Estimates for ideal, clean interfaces

Within estimated r²SCAN+rVV10, the Pd(111)/Zr-terminated SrZrO3(010) interface (remark: this method failed a lab check: a work of adhesion's change between two substrates) is found to have a W_sep of 1.44 J m-2.
Within estimated r²SCAN+rVV10, P63/mmc Er(0001) on P4/nmm TaMoN(001) is found to have a W_sep of 2.8 J m-2.
Within estimated r²SCAN+rVV10, Rh(001) on Al-ended Ta2AlC(0001) (211 MAX structure) (remark: this method has passed no lab check, and failed one on pairs that react) is found to have a W_sep of 5.67 J m-2.
the hexagonal CoSn(0001)/tetragonal In(101) interface was studied in estimated r²SCAN+rVV10, where its W_sep equals 2.36 J m-2.
Within estimated r²SCAN+rVV10, the hexagonal MoP(10-11)/orthorhombic HfTe5(010) interface is found to have a W_sep of 0.97 J m-2.
the In(101)/O-terminated PdCoO2(0001) interface was studied in estimated r²SCAN+rVV10 (remark: this method has passed no lab check, and failed one on pairs that react), where its W_sep equals 2.75 J m-2.
Na(110) on TiC(001) (rock salt structure) was studied in estimated r²SCAN+rVV10 (remark: this method has passed no lab check, and failed one on pairs that react), where its W_sep equals 0.93 J m-2.
Within estimated r²SCAN+rVV10, the hexagonal YGa2(0001)/hexagonal TaGe2(10-11) interface is found to have a W_sep of 3.05 J m-2.